glassy Ge27As15Sb16Se42 was studied in ML-r2SCAN+rVV10 (remark: a learned potential made the glass), where its density equals 4.93 g/cm³.